# Output of a DFT surrogate for possibly hypothetical materials (not calculations)

Within ML-r2SCAN, NiPd2P9 (P4/mmm) is found to have a cohesive energy with spin-orbit coupling of 3.84 eV/atom.